Cu2Ag6Zn3Si2 [I-43m] / ML-r2SCAN, quasi-harmonic to first order / average linear CTE at room temperature (r2SCAN): 20.9 ppm/°C